Please note that all values here are machine-learned estimates of the indicated method's results, not actual calculations or measurements. Some random noise has been added.

If ML-HSE06 is used for one Si atom in place of a host Ge atom and the W interstitial on neighbouring sites in Ge (Fd-3m), the resulting pair stabilization energy (energy saved by combining two neutral defects into a neutral complex) is 0.1 eV.
System: the defect in Ge made by adding the C interstitial to a vacancy with two Bi on neighbouring lattice sites; functional: ML-HSE06; attachment energy (one extra neutral interstitial joining a neutral cluster, positive if bound): about 2.6 eV.
The ML-HSE06 number for the interstitial trapping energy (energy before capture minus energy after, neutral charge states throughout) of the Mo_i defect held at a vacancy decorated with four C on adjacent substitutional sites in Ge is about 4.0 eV.
The entry for a defect pair in SiGe (F-43m) with Li substituting for Si next to one Se atom in place of a host Ge atom records the ML-HSE06 pair binding energy (energy of the isolated neutral defects minus that of the neutral pair) as about 2.9 eV.
Based on ML-HSE06, the neutral-interstitial binding energy for the complex formed when an interstitial B atom joins a vacancy whose nearest neighbours include two Al in germanium is estimated at about 5.26 eV.
Question: For the 1NN complex of a single Bi atom replacing Si with one Sr atom in place of a host Si atom in SiGe, what is the binding energy (energy released when two neutral defects form a neutral pair) in ML-HSE06? Answer: 1.4 eV.
